Estimates from a network trained on simulations (not first-principles results).

We ran ML-DFT-HSE06 on LaTh2NbO8 (I-42m) and found that its ε<sub>∞</sub> is 4.19.
We ran ML-DFT-HSE06 on W<sub>O</sub> in monoclinic stannous monofluorophosphate (P2<sub>1</sub>/c) (remark: further charges may be stable) and found that its ε(-1/0) − E<sub>v</sub> is 2.56 eV.
When the junction between In<sub>0.5</sub>Al<sub>0.5</sub>As<sub>0.9375</sub>P<sub>0.0625</sub> and In<sub>0.6875</sub>Al<sub>0.3125</sub>As<sub>0.75</sub>Sb<sub>0.25</sub>, (001) orientation, at the in-plane lattice constant of InP is calculated with ML-HSE06+SOC (remark: this method failed a lab check), the barrier height for holes going from In<sub>0.5</sub>Al<sub>0.5</sub>As<sub>0.9375</sub>P<sub>0.0625</sub> to In<sub>0.6875</sub>Al<sub>0.3125</sub>As<sub>0.75</sub>Sb<sub>0.25</sub> is -0.55 eV.
When the (0001) face of hexagonal FeS<sub>8</sub>Ta<sub>4</sub> (P6<sub>3</sub>/mmc) is calculated with ML-RPBE, the RPBE-calculated chlorine adsorption energy ΔE_Cl* is -0.92 eV.
When the (101) surface of C9H11NO3S (P21/m) is calculated with ML-DFT-r2SCAN, the ionization potential (IP) is 5.81 eV.
We ran ML-DFT-r2SCAN on V<sub>N</sub><sup>0</sup> in orthorhombic N<sub>30</sub>Nb<sub>17</sub>Sb (Amm2) (N-rich conditions) and found that its formation energy is 0.04 eV.
When Sc2Pt on CdTe(110) is calculated with ML-r²SCAN with HSE06 band edges (remark: this method failed a lab check), the n-type barrier height is -0.12 eV.
We ran ML-r²SCAN+rVV10 on the (110) face of orthorhombic Cs<sub>2</sub>Cu<sub>2</sub>Te<sub>4</sub>V (C222) and found that its work function φ is 3.33 eV.
We ran ML-r²SCAN with hybrid band edges on the GaN–amorphous Ho<sub>0.9</sub>Ca<sub>0.1</sub>Te<sub>1.45</sub> interface (remark: a learned potential made the glass; this method failed a lab check; 4f levels left out) and found that its conduction band discontinuity (Ho<sub>0.9</sub>Ca<sub>0.1</sub>Te<sub>1.45</sub> relative to GaN) is 0.99 eV.
We ran ML-r²SCAN+U on monoclinic nickel diarsenate (C2/m) and found that its shear elastic modulus is 55 GPa.
We ran ML-DFT-r2SCAN on a dilute Ga solute in cubic elemental manganese (Im-3m) and found that its enthalpy of dissolution of the solute from its elemental form is -0.60 eV.
When tin-gallium-tellurium glass (42 at.% Sn, 28 at.% Ga and 30 at.% Te) is calculated with ML-DFT-r2SCAN (remark: a learned potential made the glass), the static relative permittivity is 26.1.
We ran ML-DFT-r2SCAN on Si (110) covered by TiAl, with C segregated at the interface and found that its interfacial energy per unit area (γ<sub>int</sub>) is 0.31 J/m².
We ran ML-HSEsol on monoclinic CdCs<sub>12</sub>Hg<sub>11</sub>Sb<sub>12</sub>Se<sub>36</sub> (Cm) and found that its predicted band gap is 1.78 eV.
We ran ML-r²SCAN+rVV10 on Mg<sub>26.2</sub>La<sub>19</sub>O<sub>54.8</sub> glass (remark: a learned potential made the glass) and found that its modulus of elasticity is 95 GPa.
When Co<sub>2</sub>B<sub>3</sub> glass (1.716 g/cm3) is calculated with ML-r²SCAN+rVV10 (remark: a learned potential made the glass), the energy of formation ΔE<sub>f</sub> is 0.13 eV atom⁻¹.